Estimates, from a fitted model

For each compound: ML-estimated heat of formation [eV/atom]; ML-estimated highest optical mode frequency [wavenumbers]
LaHgCl5: -1.92 280
CsH₈C₃N₇: -0.16 3600
WK₃NO₃: -1.79 1100
EuBr₃: -2.03 180
Ru₃W: -0.07 230
CdTi₃Hf₃Te₁₃: -0.81 240
BiH₂Hg₃Cl₄: -0.57 1200
Sr₀.₀₄SmCo₀.₉₆O₂.₉₆₈: -2.63 670
tetragonal Si₂Ce₃ (No. 136): -0.73 300
As₅Ru₁₂Ta₃: -0.28 300
Pd2Cu: -0.08 220
Sc₂SrO₄: -3.73 670
Sr2Mg3GeC4O15: -2.41 1500
Fd-3m LaPd0.08Ru1.92: -0.19 270
Na2H2SeO5: -1.38 2200
cubic HoAs₂ (No. 227): -1.05 230
Bi₂S₃O₄: -1.05 730
SeS₂: 0.00 430
Bi₂Ni₃SrS₇: -0.69 350
K3FeCl6: -1.81 300
Co₂Te₃O₂₁H₁₈: -1.10 2800
Cd₃S₂I₂: -0.71 300
MnTeO₄: -1.54 790
ErCs₂KCl₆: -2.51 280